| Compound | Functional | Remark | Valence band offset (first layer relative to the second layer) [eV] |
|---|---|---|---|
| β-(InxGa1−x)2O3 (x = 0.25)/β-Ga2O3 interface on β-Ga2O3(010) | an ML model of a dielectric-dependent hybrid with spin–orbit coupling | this method failed a lab check | 0.05 |
| BaxSr1−xZrO3 (x = 0.5)/BiInO3 interface on BaZrO3(001) | an ML model of a dielectric-dependent hybrid with spin–orbit coupling | this method failed a lab check | -1.02 |
| LaAlO3/NaSbO3 interface on SrTiO3(001) | an ML model of a dielectric-dependent hybrid with spin–orbit coupling | this method failed a lab check | 0.75 |
| BaxPb1−xSnO3 (x = 0.5)/PbSnO3 interface on La0.5Y0.5Al0.25Lu0.75O3(001) | an ML model of a dielectric-dependent hybrid with spin–orbit coupling | this method failed a lab check | -0.46 |
| Ba0.5Sr0.5Zr0.25Ge0.75O3/NaTaO3 interface on SrZr0.5Hf0.5O3(001) | an ML model of a dielectric-dependent hybrid with spin–orbit coupling | this method failed a lab check | 0.14 |
| BaxSr1−xHfO3 (x = 0.5)/PbTiO3 interface on PrScO3(001) | an ML model of a dielectric-dependent hybrid with spin–orbit coupling | this method failed a lab check | -1.52 |
| KTaxNb1−xO3 (x = 0.25)/SrTiO3 interface on SrHf0.25Ti0.75O3(001) | an ML model of a dielectric-dependent hybrid with spin–orbit coupling | this method failed a lab check | -0.28 |
| NaTa0.25Nb0.75O3/SrHfO3 on BaTiO3(001) | an ML model of a dielectric-dependent hybrid with spin–orbit coupling | this method failed a lab check | 0.54 |
| β-Al1.5In0.25Ga0.25O3/β-(AlxGa1−x)2O3 (x = 0.375) interface on β-Al0.5Ga1.5O3(001) | an ML model of a dielectric-dependent hybrid with spin–orbit coupling | this method failed a lab check | -0.20 |
| Sr0.5Pb0.5Sn0.75Ti0.25O3/BiScO3 interface on KNbO3(001) | an ML model of a dielectric-dependent hybrid with spin–orbit coupling | this method failed a lab check | -0.18 |
| KNbO3/KTaxNb1−xO3 (x = 0.5) interface on PrScO3(001) | an ML model of a dielectric-dependent hybrid with spin–orbit coupling | this method failed a lab check | 0.11 |
| β-Al1.25In0.25Ga0.5O3/β-Al1.5In0.25Lu0.25O3 on β-AlIn0.5Ga0.5O3(−201) | an ML model of a dielectric-dependent hybrid with spin–orbit coupling | this method failed a lab check | -0.01 |
| K0.5Na0.5Ta0.5Nb0.5O3/LaGaO3 interface on Ba0.5Pb0.5TiO3(001) | an ML model of a dielectric-dependent hybrid with spin–orbit coupling | this method failed a lab check | 0.02 |
| CaSnO3/LaxY1−xInO3 (x = 0.5) interface on LaSc0.75In0.25O3(001) | an ML model of a dielectric-dependent hybrid with spin–orbit coupling | this method failed a lab check | -0.84 |
| La0.5Bi0.5ScO3/PbTiO3 on BaTi0.25Ge0.75O3(001) | an ML model of a dielectric-dependent hybrid with spin–orbit coupling | this method failed a lab check | -0.12 |
| β-Al1.25In0.25Ga0.5O3/β-(AlxGa1−x)2O3 (x = 0.125) interface on β-AlIn0.25Ga0.75O3(001) | an ML model of a dielectric-dependent hybrid with spin–orbit coupling | this method failed a lab check | -0.21 |
| KSbO3/SrHfO3 interface on SrTiO3(001) | an ML model of a dielectric-dependent hybrid with spin–orbit coupling | this method failed a lab check | -0.18 |
| β-Al0.75In0.5Ga0.75O3/β-(AlxGa1−x)2O3 (x = 0.25) interface on β-AlGaO3(−201) | an ML model of a dielectric-dependent hybrid with spin–orbit coupling | this method failed a lab check | 0.40 |
| KTaO3/AgTaxNb1−xO3 (x = 0.5) interface on PbSnO3(001) | an ML model of a dielectric-dependent hybrid with spin–orbit coupling | this method failed a lab check | -0.60 |
| β-AlxIn1−xGaO3 (x = 0.75)/β-Al1.25In0.25Ga0.5O3 interface on β-Al1.5In0.5O3(010) | an ML model of a dielectric-dependent hybrid with spin–orbit coupling | this method failed a lab check | 0.17 |
| β-Ga2O3/β-Al0.25In0.5Ga1.25O3 interface on β-Al0.5Ga1.5O3(−201) | an ML model of a dielectric-dependent hybrid with spin–orbit coupling | this method failed a lab check | -0.41 |
| β-(AlxIn1−x)2O3 (x = 0.75)/β-Al0.5In0.25Ga1.25O3 interface on β-Al0.75Ga1.25O3(001) | an ML model of a dielectric-dependent hybrid with spin–orbit coupling | this method failed a lab check | -0.29 |
| Ba0.5Ca0.5HfO3/Ca0.5Pb0.5Hf0.5Ge0.5O3 on K0.5Na0.5TaO3(001) | an ML model of a dielectric-dependent hybrid with spin–orbit coupling | this method failed a lab check | -1.46 |
| K0.5Ag0.5Nb0.75Sb0.25O3/KNbO3 interface on KNbO3(001) | an ML model of a dielectric-dependent hybrid with spin–orbit coupling | this method failed a lab check | 0.03 |